Values estimated by a neural network (not first-principles results).

compound & space group & theory & bulk modulus of elasticity [GPa] \\
\hline
Ti2RuIr & P4/mmm & ML-r2SCAN & 242 \\
CrRuTaO6 & P42nm & ML-r²SCAN+U & 239 \\